A fitted model's guesses for possibly hypothetical materials (not simulated directly):

Crystal & Symmetry & Theory & Energy width ΔE of the hyperbolic window [eV] \\
\hline
monoclinic Sr-Ag-Au compound SrAgAu$_{11}$ & C2/m, monoclinic & ML-r²SCAN & 0.00 \\
Pd9AlSb2 & P4/mmm & ML-r²SCAN & 0.00 \\
tetragonal C$_8$N & I4/mmm, tetragonal & ML-r²SCAN & 0.08 \\
tetragonal Nb-Fe-Au compound Nb$_3$Fe$_2$Au & P4/mmm, tetragonal & ML-r²SCAN & 0.00 \\
hexagonal Mg$_8$Cu$_3$Sn$_2$BiSb & P-6m2, hexagonal & ML-r²SCAN & 0.00 \\
tetragonal strontium copper silicide SrCu$_9$Si$_4$ & I4/mcm, tetragonal & ML-r²SCAN & 0.00 \\
Zn8Ru6Rh9Au4 & R-3m & ML-r²SCAN & 0.00 \\
tetragonal La-Sc-Tl compound LaSc$_2$Tl$_3$ & P4/mmm, tetragonal & ML-r²SCAN & 0.00 \\
triclinic Y-Sc-Al-Cu compound Y$_9$ScAl$_2$Cu$_{12}$ & P1, triclinic & ML-r²SCAN & 0.00 \\
Y2Sc2Te2AsPb & P2/m & ML-r2SCAN+rVV10 & 0.00 \\
tetragonal Ca-Mg-Pt-Zn compound Ca$_2$MgPt$_3$Zn$_4$ & P-4m2, tetragonal & ML-r²SCAN & 0.00 \\
tetragonal Pt-Ag-Ga compound PtAg$_6$Ga & P4/mmm, tetragonal & ML-r²SCAN & 0.00 \\
monoclinic Y-Mg-Au compound YMgAu$_{11}$ & C2/m, monoclinic & ML-r²SCAN & 0.00 \\
rhombohedral Ca-Mg-Au compound Ca$_4$MgAu$_3$ & R3m, rhombohedral & ML-r²SCAN & 0.00 \\
Sc4C2SbTe & P-6m2 & ML-r²SCAN & 0.23 \\
tetragonal Ba-Pd-Zn compound BaPd$_3$Zn$_4$ & P4/mmm, tetragonal & ML-r²SCAN & 0.00 \\
Ta4Ga2Sn3Bi6Pt6 & P312 & ML-r2SCAN+rVV10 & 0.00 \\
tetragonal Zn-In compound ZnIn$_4$ & I4/m, tetragonal & ML-r²SCAN & 0.00 \\
trigonal CuTeS & P3m1, trigonal & ML-r2SCAN+rVV10 & 0.00 \\
rhombohedral Ba-Mg-Pt-Al compound BaMgPt$_2$Al$_2$ & R3, rhombohedral & ML-r²SCAN & 0.00 \\
tetragonal palladium gallium germanide Pd$_9$GaGe$_2$ & P4/mmm, tetragonal & ML-r²SCAN & 0.00 \\
Sc7Ir2S2 & Imm2 & ML-r²SCAN & 0.00 \\
LaPt3Si2 & P63/mmc & ML-r²SCAN & 0.01 \\
Pd2In9Sn & Pc & ML-r²SCAN & 0.00 \\
Y2RuZr3 & P63/mmc & ML-r²SCAN & 0.00 \\
rhombohedral PdTi$_8$As$_4$Te$_8$ & R-3m, rhombohedral & ML-r²SCAN & 0.00 \\
Ca2IrIn9 & P4/mmm & ML-r²SCAN & 0.00 \\
rhombohedral Y-Ti-Nb-Al compound Y$_3$Ti$_3$Nb$_3$Al & R3m, rhombohedral & ML-r²SCAN & 0.00 \\
orthorhombic Y-Mg-Ti-Pd compound Y$_{11}$Mg$_{18}$Ti$_{11}$Pd$_8$ & Cmmm, orthorhombic & ML-r²SCAN & 0.00 \\
orthorhombic La-Ru-Ga compound La$_5$RuGa$_2$ & Pbam, orthorhombic & ML-r²SCAN & 0.00 \\
tetragonal Pt-Pd-Sn compound Pt$_2$PdSn & P4/mmm, tetragonal & ML-r²SCAN & 0.00 \\
tetragonal hafnium tantalum ruthenium sulfide Hf$_2$TaRu$_5$S$_2$ & P4/mbm, tetragonal & ML-r²SCAN & 0.07 \\